These calculated values have been blurred a little, so none is exact

When K migration by the interstitial mechanism in InGaZnO4 in P2/m (ordered crystalline, charge +1) is calculated with approximate r2SCAN (remark: r2SCAN's barrier changed by -0.36 eV from the smaller supercell to the larger, so it may not be converged in the cell's size; In r2SCAN a form with the displaced host atom further from the guest, or the host further rearranged, lies up to 0.2 eV below the lowest compact form), the migration energy (along [0 1 0]) is 0.61 eV. When a complex of a Cl_C substitution and a Sc_Si substitution in 4H-SiC is calculated with approximate HSE06, the binding energy (positive if they attract) (Cl_C(0) + Sc_Si(-1) → Cl_C–Sc_Si(-1)) is 0.96 eV. We ran approximate HSE06 on Fe on Ga's site in beta-Ga2O3 and found that its transition level above valence band (0/-1) is 3.56 eV. We ran approximate HSE06 on the C_N-Zn_Al pair in wurtzite AlN and found that its position of the 0/-1 level above the VBM is 0.55 eV. We ran approximate HSE06 on a vacancy of Hf next to a vacancy of O in monoclinic HfO2 in P21/c (remark: the host may rearrange around v_Hf–v_O(+1); the host may rearrange around v_Hf(-1)) and found that its fixed-charge binding energy (q = +1) is 1.51 eV. We ran approximate HSE06 on La substituting for Hf directly beside substitutional Sc on the Hf site in HfZrO4 in Pc (an ordered alloy) (remark: the host may rearrange around La_Hf–Sc_Hf(0)) and found that its binding energy (positive if they attract) (between neutral defects) is 0.66 eV. When C on Al's site next to Ti on Al's site in α-Al2O3 in R-3c is calculated with approximate HSE06 (remark: C_Al–Ti_Al(0) has rearranged away from the named sites; C_Al–Ti_Al(-1) has rearranged away from the named sites), the transition level above valence band (0/-1) is 5.11 eV. We ran approximate HSE06 on one S atom in place of a host C atom with substitutional O on the C site as its nearest neighbour in diamond (remark: O_C–S_C(0) has rearranged away from the named sites) and found that its +1/0 thermodynamic level (from VBM) is 1.31 eV. We ran approximate HSE06 on Ga on the Zr site in monoclinic ZrO2 and found that its ε(0/-1) referenced to the valence band edge is 0.06 eV. When Al atom at an interstitial site [+1] in GaN (wurtzite) is calculated with approximate r2SCAN, the diffusion barrier (within the (0 0 1) plane) is 1.55 eV. We ran approximate HSE06 on interstitial O paired with B on the Si sublattice at nearest-neighbour distance in β-Si3N4 (remark: B_Si–O_i can rearrange into a lower defect) and found that its binding energy for B_Si(-1) + O_i(0) → B_Si–O_i(-1) is 1.2 eV. When the first-neighbour pair formed by a single Zr atom replacing Si and S substituting for O in α-quartz SiO2 in P3221 is calculated with approximate HSE06 (remark: some electrons of S_O–Zr_Si(-2) may be the host's own), the binding energy of the -2 complex is 0.54 eV.